At the ML-HSE06 level, the (101) surface of ScInTeO6 (P21) (from the bulk band edges) shows an ionization potential of 8.33 eV.